Machine-learning estimates, not calculations

## Pnma NdScO3(100) on Pa-3 PtP2(110)
ML-r²SCAN+rVV10 results
work of separation: 1.5 J/m²

## Mo(110)/Sr-terminated SrMoO3(001)
ML-r²SCAN+rVV10 results
remark: this method has passed no lab check, and failed one on pairs that react
work of separation: 1.29 J/m²

## Fm-3m NaI(100) on F-43m CdSe(100)
ML-r²SCAN+rVV10 results
work of separation: 0.42 J/m²